A machine-learned model estimated all of the following values to approximate the stated functional; they are not calculations or measurements. Some random noise has been added.

Based on ML-predicted r2SCAN, the best-site segregation energy for NbAu₂ on Si (001) with a single Mg atom replacing Si at the interface (remark: an idealized interface) is estimated at -2.8 eV.
For the Pd/Si (111) heterointerface hosting one Mo atom in an interstitial position (remark: an idealized interface), the ML-predicted r2SCAN segregation energy (energy change on moving the dopant from inside the semiconductor to its most stable interface site) is about -1.8 eV.
The interfacial segregation energy (energy at the preferred interface site, taking the semiconductor interior as zero) that ML-predicted r2SCAN assigns to the Mn_i defect at the interface of a-AlLaO₃ on Ge (001) (remark: an idealized interface; a learned potential made the glass) is -1.4 eV.
With the ML-predicted r2SCAN functional, the segregation energy (final minus initial energy as the dopant leaves the semiconductor interior for the best interface site) for the LaSi/SiGe (001) interface with one Ru atom in an interstitial position (remark: an idealized interface) works out to -2.0 eV.
